Calculated results with some random noise added

Q: What does approximate HSE give for the C-H pair (C_{O}–H_{i}) in α-quartz SiO2 (P3221, no. 154) (remark: the host may rearrange around C_O–H_i(-3); C_O–H_i(-3) may not be converged; at or just beyond a band edge in HSE06)?
A: The (-/3-) level relative to the valence band maximum is 8.21 eV.

Task: estimate the approximate HSE result for the N-vacancy pair (N_{B}–Vac_{B}) in h-BN.
Answer: (-/2-) level relative to the valence band maximum 3.89 eV

Task: estimate the approximate HSE result for the C-Zr pair (C_{O}–Zr_{Hf}) in o-HfO2 (Pca21, no. 29).
Answer: (3+/+) level relative to the valence band maximum 3.11 eV

Q: What does approximate HSE give for the C-vacancy pair (C_{Si}–Vac_{N}) in beta-Si3N4 (P63/m, no. 176) (remark: C_Si–v_N can rearrange into a lower defect)?
A: The (3+/+) level relative to the valence band maximum is 0.56 eV.

Q: What does approximate HSE give for the B-O pair (B_{C}–O_{i}) in 4H-SiC?
A: The (2+/+) level relative to the valence band maximum is 0.28 eV.

Task: estimate the approximate HSE result for B on Al's site next to Y on Al's site in wurtzite AlN (P63mc).
Answer: (+/0) level relative to the valence band maximum 0.33 eV

Task: estimate the approximate HSE result for F on O's site next to Ga on Zr's site in monoclinic ZrO2 (P21/c) (remark: the host may rearrange around F_O–Ga_Zr(+2)).
Answer: (2+/+) level relative to the valence band maximum 0.38 eV

Q: What does approximate HSE give for a vacancy of Be next to a vacancy of O in wurtzite BeO (P63mc)?
A: The (-/2-) level relative to the valence band maximum is 5.64 eV.